Surrogate-model predictions for known or invented materials (not simulated directly).

ML-DFT (r2SCAN) run on GeRuSiO6 [P21/c], temperature: 300 finished: Tr(κL)/3 of the isotopically pure material at room temperature (BTE, r2SCAN functional) = 26.1 W/m-K
ML-DFT (r2SCAN) run on Li2Ba2UO2Se4 [P-1], at 300 K finished: isotopically pure κph = 1.31 W/m-K
ML-r2SCAN+rVV10 run on NaSb2 [C2/m], at 300 K finished: isotopically pure κph = 0.99 W/m-K
ML-r2SCAN+rVV10 run on CaSbS2I [C2/m], at 300 K finished: isotopically pure κph = 1.54 W/m-K